Neural-network predictions for real and hypothetical materials (not first-principles results).

BaZn6Te6S (Pm) | ML-DFT-r2SCAN | elastic constant (C11): 75 GPa